At the ML-r²SCAN with HSE06 band edges level, an In-on-Al antisite in InAlS₃ in Pnma, no. 62 (in the growth that favours it most) (remark: further charges may be stable) shows a formation energy with the Fermi level at midgap of 0.16 eV.
At the ML model of the study of a defect (r²SCAN, against HSE06's band edges) level, Br at an interstitial site in GeSi₂O₆ in C2/c, no. 15 (remark: further charges may be stable) shows a formation energy of the defect with the Fermi level at mid-gap, under growth conditions that favour it of 2.80 eV.
According to an ML model of the study of a defect (r²SCAN, against HSE06's band edges, with one trapped carrier's self-interaction removed), an Al-on-Sc antisite in AlScMgO₄ in P4₁22, no. 91 (remark: further charges may be stable) has a formation energy of the defect with the Fermi level at mid-gap, under growth conditions that favour it of 0.19 eV.
At the ML-r²SCAN+rVV10 with HSE06 band edges level, a native S interstitial in HfSi₇P₂S₂₀ in Imm2, no. 44 (in the growth that favours it most) (remark: further charges may be stable) shows a formation energy with the Fermi level at midgap of 0.64 eV.
At the ML-r²SCAN with HSE06 band edges level, a native Li interstitial in SmLiO₂ in P2₁/c, no. 14 (in the growth that favours it most) (remark: further charges may be stable) shows a formation energy with the Fermi level at midgap of -0.44 eV.
According to ML-r²SCAN with HSE06 band edges, Sn on Mg's site in KMgF3 in Pm-3m (in the growth that favours it most) (remark: further charges may be stable) has a formation energy with the Fermi level at midgap of 0.89 eV.
According to ML-r²SCAN+rVV10 with HSE06 band edges, Al on Be's site in BeYCuTeSe2 in Cmcm (in the growth that favours it most) (remark: further charges may be stable) has a formation energy with the Fermi level at midgap of 1.05 eV.
At the ML-r²SCAN+rVV10 with HSE06 band edges level, interstitial H in ZnAl2Te4 in I-4 (in the growth that favours it most) (remark: further charges may be stable) shows a formation energy with the Fermi level at midgap of 1.74 eV.
At the ML-r²SCAN+rVV10 with HSE06 band edges level, a Cd-on-Ge antisite in Ge₃CdTe₄ in I4̄3d, no. 220 (in the growth that favours it most) (remark: further charges may be stable) shows a formation energy with the Fermi level at midgap of 0.07 eV.
At the ML model of the study of a defect (r²SCAN, against HSE06's band edges) level, H at an interstitial site in AlAuZn₂Te₄ in I4̄2m, no. 121 (remark: further charges may be stable) shows a formation energy of the defect with the Fermi level at mid-gap, under growth conditions that favour it of 1.83 eV.
At the ML-r²SCAN with HSE06 band edges level, a native Li interstitial in Gd₂Li₂Sb₂Te₇ in Fm3̄m, no. 225 (in the growth that favours it most) (remark: further charges may be stable) shows a formation energy with the Fermi level at midgap of 0.69 eV.
At the ML-r²SCAN+rVV10 with HSE06 band edges level, a B dopant on a P site in GaSr₂SiP in P2₁/m, no. 11 (in the growth that favours it most) (remark: further charges may be stable) shows a formation energy with the Fermi level at midgap of 2.45 eV.
According to ML-r²SCAN with HSE06 band edges, a Sb dopant on a Sn site in SnZn₂SiP₄ in I4̄, no. 82 (in the growth that favours it most) (remark: further charges may be stable) has a formation energy with the Fermi level at midgap of 1.06 eV.
According to ML-r²SCAN with HSE06 band edges, a Hf dopant on a Ca site in ZnCa₅O₆ in C2/m, no. 12 (in the growth that favours it most) (remark: further charges may be stable) has a formation energy with the Fermi level at midgap of -0.38 eV.
According to ML-r²SCAN with HSE06 band edges, a P dopant on a Si site in Ba₃SiO₅ in I4/mcm, no. 140 (in the growth that favours it most) (remark: further charges may be stable) has a formation energy with the Fermi level at midgap of -0.43 eV.
At the ML-r²SCAN with HSE06 band edges level, a Sr-on-Y antisite in Y₄CaSr₃O₁₀ in P1, no. 1 (in the growth that favours it most) (remark: further charges may be stable) shows a formation energy with the Fermi level at midgap of -0.38 eV.